Crystal	Space group	Functional	Remark	Result
Al0.5625Ga0.4375Sb/Al0.625Ga0.375As0.0625Sb0.9375 on In0.75Ga0.25As(110)	-	ML-HSE06 + spin-orbit coupling	this method failed a lab check	CBO (Al0.625Ga0.375As0.0625Sb0.9375 − Al0.5625Ga0.4375Sb) 0.0 eV
Sr16Al3In2Cu	P4/mbm	ML-r2SCAN meta-GGA	-	plasma energy 1.5 eV